Formula	Symmetry	Functional	Real part of the refractive index at 589 nm with the electric field perpendicular to c
Ba3PoSe2	P-3m1	ML-r²SCAN shifted to the HSE06 gap with spin–orbit coupling	2.6
Cr5Gd5BaGeO18	P3	ML-r²SCAN+U shifted to the HSE06 gap	2.2
BiCaRb	P-62m	ML-r²SCAN+rVV10 shifted to the HSE06 gap	3.7
BiScO3	R3c	ML-r²SCAN shifted to the HSE06 gap with spin–orbit coupling	2.4
HfHTeCl	R3m	ML-r²SCAN+rVV10 shifted to the HSE06 gap	3.4
SnSrN2	I-42d	ML-r²SCAN shifted to the HSE06 gap	2.6
InRbBrF	P4mm	ML-r²SCAN+rVV10 shifted to the HSE06 gap	2.4
BiLi6As	R-3m	ML-r²SCAN shifted to the HSE06 gap	3.5